ML estimates for real and hypothetical materials (not first-principles results)

compound  space group  theory  lowest direct band-to-band transition energy minus band gap in DD-r2SCANH [eV]
BaCa6MgO8  Pna2_1  ML-DD-r2SCANH with spin-orbit coupling  0.01
Be2UO2(PO4)2  P-1  ML-DD-r2SCANH with spin-orbit coupling  0.02